{"formula": "Ba2SiS8O28", "sg": "P2_1/c, No. 14", "xc": "ML-r2SCAN shifted to the HSE06 gap", "estimated E_onset − Eg [eV]": 0.873}
{"formula": "LaCdBi3", "sg": "Pmn2_1, No. 31", "xc": "ML-r2SCAN+rVV10", "interband part of Im ε(ω) at a photon energy of 3 eV": 16.5}
{"formula": "Ba2MnSi2O7Hg", "sg": "P4bm, No. 100", "xc": "ML-r2SCAN+U", "electron density-of-states effective mass [m0]": 0.55}
{"formula": "Sc2GeO5", "sg": "Cmcm, No. 63", "case": "temp. 300 K", "xc": "ML-DFT (r2SCAN)", "tunnelling contribution as a percentage of thermal conductivity": 5.8}